| formula | symmetry | functional | energy of occupied surface states above the valence band maximum [eV] |
|---|---|---|---|
| (0001)-oriented Hf$_{4}$O$_{24}$P$_{6}$Sr surface | R$\bar{3}$ | ML-r²SCAN | 0.319 |
| (111)-oriented La$_{2}$O$_{6}$Se surface | C2/c | ML-r²SCAN | 0.200 |
| (101)-oriented H$_{5}$Rb$_{3}$Zn surface | I4/mcm | ML-r²SCAN | 0.56 |
| (101)-oriented BeCd$_{2}$MgS$_{4}$ surface | I$\bar{4}$2m | ML-r2SCAN+rVV10 | 0.60 |